CaAu₂F₈ [I422, No. 97]; ML-r²SCAN; vibrational Helmholtz free energy at 100 K: 47 meV atom⁻¹
YPtGe [P2₁3, No. 198]; ML-r²SCAN; vibrational Helmholtz free energy at 100 K: 18 meV atom⁻¹
TiCr₂WO₆ [R3, No. 146]; ML-r2SCAN+U; vibrational Helmholtz free energy at 100 K: 69 meV atom⁻¹
YTa₂Ti₅Sn₁₂ [Cmcm, No. 63]; ML-r²SCAN; vibrational Helmholtz free energy at 100 K: 21 meV atom⁻¹
NiBi₂SnO₆ [R3, No. 146]; ML-r²SCAN; vibrational Helmholtz free energy at 100 K: 52 meV atom⁻¹
C₆H₂₀N₃O₈P [P2₁, No. 4]; ML-r²SCAN; vibrational Helmholtz free energy at 100 K: 207 meV atom⁻¹
Co₃PH₃S₂O₁₂ [P2₁/c, No. 14]; ML-r2SCAN+rVV10; vibrational Helmholtz free energy at 100 K: 121 meV atom⁻¹
Ti₁₀V₆Ga₃N₁₆ [Imm2, No. 44]; ML-r²SCAN; vibrational Helmholtz free energy at 100 K: 71 meV atom⁻¹
Na₃BiSe₃ [P2₁3, No. 198]; ML-r2SCAN+rVV10; vibrational Helmholtz free energy at 100 K: 14 meV atom⁻¹
CdSe [P6₃mc, No. 186]; ML-r2SCAN+rVV10; vibrational Helmholtz free energy at 100 K: 14 meV atom⁻¹
Ti₂RuF₆ [P4₂/mnm, No. 136]; ML-r²SCAN; vibrational Helmholtz free energy at 100 K: 49 meV atom⁻¹
BP [P63mc]; ML-r²SCAN; vibrational Helmholtz free energy at 100 K: 103 meV atom⁻¹
Ga3SbSe5 [Cmc21]; ML-r2SCAN+rVV10; vibrational Helmholtz free energy at 100 K: 21 meV atom⁻¹
ErAl₃(ScO₃)₄ [R32, No. 155]; ML-r²SCAN; vibrational Helmholtz free energy at 100 K: 75 meV atom⁻¹
Ti₆C₅ [C2/m, No. 12]; ML-r²SCAN; vibrational Helmholtz free energy at 100 K: 80 meV atom⁻¹
Hf₂NiAsP [P6₃/mmc, No. 194]; ML-r²SCAN; vibrational Helmholtz free energy at 100 K: 32 meV atom⁻¹
ScTeMoO₆ [P3̄1c, No. 163]; ML-r2SCAN+U; vibrational Helmholtz free energy at 100 K: 66 meV atom⁻¹
NdCrGa₇Se₁₃ [P1, No. 1]; ML-r²SCAN; vibrational Helmholtz free energy at 100 K: 22 meV atom⁻¹
Ca₂AgAs [Fm3̄m, No. 225]; ML-r2SCAN+rVV10; vibrational Helmholtz free energy at 100 K: 15 meV atom⁻¹
Ca₆Zr₃Sn₂Ge₂O₂₀ [C2/c, No. 15]; ML-r²SCAN; vibrational Helmholtz free energy at 100 K: 63 meV atom⁻¹
BaThS₄ [P2₁, No. 4]; ML-r²SCAN; vibrational Helmholtz free energy at 100 K: 28 meV atom⁻¹
Pt(OH)₂ [P2₁2₁2₁, No. 19]; ML-r²SCAN; vibrational Helmholtz free energy at 100 K: 159 meV atom⁻¹
Ge₂IrPtSe₈ [P2/m, No. 10]; ML-r2SCAN+rVV10; vibrational Helmholtz free energy at 100 K: 25 meV atom⁻¹
PdRuTiO₆ [P1̄, No. 2]; ML-r²SCAN; vibrational Helmholtz free energy at 100 K: 70 meV atom⁻¹
NdSbMoO₆ [P3̄1c, No. 163]; ML-r2SCAN+U; vibrational Helmholtz free energy at 100 K: 64 meV atom⁻¹
SrZrV₂O₈ [P3̄m1, No. 164]; ML-r²SCAN; vibrational Helmholtz free energy at 100 K: 67 meV atom⁻¹
Ag₂CdSiTe₂Se₂ [Fmm2, No. 42]; ML-r2SCAN+rVV10; vibrational Helmholtz free energy at 100 K: 15 meV atom⁻¹
SrZr(BO₃)₂ [R3̄c, No. 167]; ML-r²SCAN; vibrational Helmholtz free energy at 100 K: 92 meV atom⁻¹
ordered Sr₀.₅Ca₀.₅TiSiO₅ [C2, No. 5]; ML-r²SCAN; vibrational Helmholtz free energy at 100 K: 79 meV atom⁻¹
ZnSnSbP [Cc, No. 9]; ML-r2SCAN+rVV10; vibrational Helmholtz free energy at 100 K: 26 meV atom⁻¹
ZnIn₄Co₃Ru₄O₂₄ [P3̄1c, No. 163]; ML-r²SCAN; vibrational Helmholtz free energy at 100 K: 68 meV atom⁻¹
Rb₂PtBr₆ [C2/m, No. 12]; ML-r2SCAN+U+rVV10; vibrational Helmholtz free energy at 100 K: 9 meV atom⁻¹